Within ML-r2SCAN+rVV10, BL AuI (remark: this method failed a lab check) is found to have an energy per unit area required to separate the layers of 0.262 J m-2.
single-layer ZrS₃ on a Zn(0001) electrode was studied in ML-r2SCAN+rVV10, where its rigid work of separation equals 0.42 J m-2.
Within ML-r2SCAN+rVV10, a dilute solid solution of yttrium in Sb (R3̄m) is found to have a solution energy E_sol (elemental solute reference) of -1.10 eV.
Within an ML model of a dielectric-dependent hybrid with spin–orbit coupling, the β-Al₁.₂₅Ga₀.₇₅O₃/β-Al₀.₇₅Ga₁.₂₅O₃ heterojunction grown on β-Ga₂O₃(001) (remark: this method failed a lab check) is found to have a conduction band offset (second layer relative to the first layer) of -0.47 eV.
Within ML-DFT-HSE06, RhPTe (P2₁3) is found to have an ε_∞ of 18.0.
Within ML-r2SCAN, quasi-harmonic to first order, the zirconium niobium tungsten carbide Zr₃Nb₂WC₆ (C2/m) is found to have a direction-averaged linear expansion coefficient α_L(300 K) computed with the r2SCAN functional of 6.3 ×10⁻⁶ K⁻¹.
V₂(PO₄)₃ (P1̄) was studied in ML-r2SCAN+U, where its rigidity modulus equals 46.4 GPa.
amorphous As24Te48Se28 was studied in ML-r2SCAN with HSE06's shift (remark: a learned potential made the glass; this method failed a lab check), where its predicted Tauc band gap equals 0.81 eV.
Within ML-r2SCAN+rVV10, non-crystalline Zr–N–H (68 at.% Zr, 24 at.% N and 8 at.% H, ρ = 2.178 g/cm³) (remark: a learned potential made the glass) is found to have an energy of formation from the elements of -0.87 eV atom⁻¹.
the La₀.₅Y₀.₅Al₀.₅Sc₀.₅O₃/PbZr₀.₂₅Ti₀.₇₅O₃ heterojunction grown on AgTa₀.₂₅Nb₀.₇₅O₃(001) was studied in an ML model of a dielectric-dependent hybrid with spin–orbit coupling (remark: this method failed a lab check), where its valence band offset (first layer relative to the second layer) equals -1.13 eV.
Li₈Sb₂Te (I4₁md) was studied in ML-DFT-r2SCAN, where its hole effective mass m_h* equals 0.53 m_0.
Within ML-r2SCAN and r2SCAN+rVV10, the cesium zinc sulfide Cs₂Zn₃S₄ (Ibam) is found to have an ε_∞ of 4.33.
Within ML-DFT-r2SCAN, a neutral N vacancy defect in strontium nickel bismuth nitride Sr₂NiBiN₂ (P4₂/mnm) (N-rich) is found to have an E_f of 1.29 eV.
Within ML-r2SCAN+rVV10, InAs₂Te (P4/mmm) is found to have a K_0 of 71 GPa.
W₁₅IrFe₄₈ intermetallic (Fmm2) was studied in ML-DFT-r2SCAN, where its K_0 equals 216 GPa.
non-crystalline Sn₀.₃₈Al₀.₃₂In₀.₁₉Ga₀.₁₁Ox was studied in ML-r2SCAN+rVV10 (remark: a learned potential made the glass), where its mass per unit volume equals 5.65 g/cc.
Within ML-DFT-r2SCAN, Na₄Mg₂GeSi (Amm2) is found to have a predicted band gap E_g of 0.04 eV.
An In-for-Cd substitution in ordered Cd₀.₂Zn₀.₈Se (R3m) was studied in ML-DD-RSH-CAM (remark: further charges may be stable), where its (0/-1) thermodynamic transition level above the valence band edge equals 2.74 eV.
NbZnCdN2F9 (P-1) was studied in ML-DFT-HSE06, where its ε_∞ equals 2.08.
Within ML-r2SCAN with HSE06 band edges, interstitial H in Y2Si2O7 (C2/m) (in the growth that favours it most) (remark: further charges may be stable) is found to have a defect formation energy E^f for a mid-gap Fermi level of 1.21 eV.
the GaN(101̄0)/Pt₃Te₄ interface was studied in ML-r2SCAN with HSE06 band edges (remark: this method failed a lab check), where its barrier height Φ_Bn equals 1.57 eV.
Within ML-r2SCAN+rVV10, Be(0001) deposited on Al-terminated AlB₂(101̄4) (remark: this method failed a lab check) is found to have a reversible work per unit area to separate the interface into two free surfaces of 2.42 J m-2.
Within ML-DFT-r2SCAN, Hf₂ScPt₃Zn₃ intermetallic (P6₃/mmc) is found to have a rigidity modulus of 42.8 GPa.
the Ra(O₂)₂ (101̄) surface (P1̄) was studied in ML-DFT-r2SCAN, where its surface energy σ equals 0.26 J m-2.